ML-r2SCAN+rVV10 gives a (100)-oriented surface of AuLa₂N (space group Pm3̄n) a surface energy of 0.88 J/m2.

an ML model of the study of adsorption in HSE06 (starting from r2SCAN+rVV10's structures) predicts that a (312)-oriented surface of Tl₂Te₅ (space group C2/m) has an adsorption energy of CO by HSE06 of 0.02 eV.

ML-r²SCAN gives a (011)-oriented surface of Na₃B₃S₁₀ (space group P1̄) a surface energy of 0.16 J/m2.

ML-r²SCAN gives Ga₃Ag₃Mg₂ (space group Pmmm) a plasma frequency of 7.91 eV.

ML-r2SCAN on a learned potential's paths gives interstitial calcium diffusion in TiCaS₃ (space group R3̄) (ion charge: 2, path: the easiest) a migration barrier of 0.95 eV.

ML-r²SCAN predicts that Ni2Ge on ZnTe(110) has an interface energy of 1.21 J/m².

ML-r2SCAN+rVV10 with HSE06 band edges gives Pm-3n Nb3Te(111) on Fm-3m KI(100) (remark: this method failed a lab check) an electron barrier of 0.98 eV.

ML-r2SCAN on a learned potential's paths gives C migration by the vacancy mechanism in Zr3GaC (space group Cmcm) (path: the easiest) a migration barrier of 2.81 eV.

ML-r2SCAN+rVV10 gives IrCa₃N₃ (space group Cmcm) a shear modulus of 56 GPa.

ML-r2SCAN+rVV10 predicts that TlCa₂SbS₅ (space group Cmc2₁) (at T = 300 K) has an isotopically pure lattice thermal conductivity of 0.86 W/(m K).

ML-HSE gives an actinium vacancy in ThAcO₂N (space group P3̄m1) (remark: further charges may be stable) a transition level above valence band (0/-1) of 0.87 eV.

ML-RPBE predicts that a (111)-oriented surface of Os₂₁Sc₂B₆ (space group Fm3̄m) has an adsorption energy of OH by RPBE of -0.57 eV.

ML-r2SCAN+rVV10 with HSE06 band edges gives NaCl-type NdN(100) deposited on cubic C(100) (remark: 4f levels left out) a valence offset (film less substrate) of 1.05 eV.

ML-r2SCAN+rVV10 predicts that Ba₂SiPt (space group R3m) has a plasma frequency of 2.54 eV.

ML-r2SCAN+rVV10 predicts that a (001)-oriented surface of Ti₂HfN₃ (space group I4/mmm) has a work function of 2.41 eV.

ML-r²SCAN gives amorphous W57B30Si13 (remark: a learned potential made the glass) a density of 14.71 g/cm³.

ML-HSE gives a (012)-oriented surface of Cr₃ScMg₂Ge₃S₁₄ (space group P1) (from the bulk band edges) an ionization energy of 6.94 eV.

ML-HSE gives Rb2HgPb (space group Cmcm) a predicted band gap of 0.41 eV.

ML-r²SCAN predicts that glassy InSnSiHfOx (In:Sn:Si:Hf = 70:20:8:2) (remark: a learned potential made the glass) has a static dielectric constant of 15.1.

ML-r2SCAN with HSE06 band edges predicts that TiB in contact with 6H-SiC(0001) (remark: this method failed a lab check) has an electron barrier of 0.74 eV.

ML-r2SCAN+rVV10 gives a rhombohedral RbLuSe₂(101̄1)/TaN(101̄0) [P6̄m2] junction (remark: this method failed a lab check) a work of separation of 0.50 J/m².

ML-r2SCAN+rVV10 with HSE06 band edges predicts that C on Se's site in TlCuP2Se2 (space group C2/c) (remark: further charges may be stable) has a transition level above valence band (0/-1) of 0.49 eV.

ML-r2SCAN with HSE06 band edges gives Al on Ge's site in MgGeO3 (space group R3c) (remark: further charges may be stable) a transition level above valence band (0/-1) of 1.29 eV.

ML-RPBE predicts that a (101̄4)-oriented surface of Al₂Zn₁₅Sr₂ (space group R3̄m) has an adsorption energy of C by RPBE of 3.04 eV.

ML-r2SCAN with HSE06 band edges gives Ni₂In in contact with β-Ga₂O₃(010) (remark: this method failed a lab check) an electron barrier of 0.96 eV.

ML-r2SCAN+U predicts that TiMn₇Ca₆Sr₂O₂₄ (space group P1) has a mean electron effective mass of 0.51 m_e.

ML-r2SCAN and r2SCAN+rVV10 gives TaInTl₂S₅ (space group I4/m) a static dielectric constant of 41.9.

ML-HSE predicts that Th₄WSr₂O₇ (space group Immm) has a predicted band gap of 0.00 eV.

ML-r2SCAN+U and HSE06 gives Ga₅UO₁₆ (space group P2) an electronic permittivity of 3.56.

ML-r²SCAN predicts that Na₄SeSCO₃ (space group P3m1) has a predicted band gap of 2.13 eV.

ML-r2SCAN+rVV10 predicts that In₂LiNa₅NHS₅ (space group Cc) has a predicted band gap of 2.46 eV.

ML-r2SCAN+rVV10 gives a La(111) coating on LaB₆(111) (calcium hexaboride structure) (remark: this method failed a lab check) a work of separation of 2.08 J/m².